Output of a DFT surrogate for real and hypothetical materials (not first-principles results):

formula; space group; functional; remark; highest Γ-point phonon frequency [1/cm]
TiBe2In2RuN6; Fdd2; ML-r²SCAN; without LO-TO splitting; 828
AgRuF5; P6_2; ML-r²SCAN; without LO-TO splitting; 630
SrPd(ZrO3)2; C2/c; ML-r²SCAN; without LO-TO splitting; 735
RaMo2O4(AsO4)2; P2_1/c; ML-r²SCAN; without LO-TO splitting; 1005